## trigonal RbGe27Te5Se [P-3m1, No. 164]
ML-r2SCAN+rVV10 results
predicted bandgap energy: 0.00 eV

## Ca2Ni4AgSb2PdRu [R3m]
ML-r2SCAN+rVV10 results
predicted bandgap energy: 0.00 eV

## Bi2MoO6 [P212121]
ML-r²SCAN results
predicted bandgap energy: 2.56 eV

## Ca9Mn25Bi5Mo32N9 [R3m]
ML-r²SCAN results
predicted bandgap energy: 0.00 eV